# Properties predicted by machine learning for known or invented materials (not calculations)

crystal & space group & system & functional & electron work function [eV] \\
\hline
Fe$_2$Pt$_7$Al$_2$B$_8$ & I$\bar{4}$m2, #119 & (1 1 4) face & ML-r2SCAN & 5.00 \\
Mo2La3 & C2/m & (111) surface & ML-r2SCAN & 2.63 \\
LuMgTiH$_7$ & Pm, #6 & (0 1 1) face & ML-r2SCAN+rVV10 & 3.41 \\
W3FeO3 & Cmcm & (100) surface & ML-r2SCAN & 4.60 \\